ML estimates for materials that may not exist.

With ML-r2SCAN+rVV10, we obtain for PtIn16Ga15Sb32 (I-4m2) a K0 of 50.2 GPa.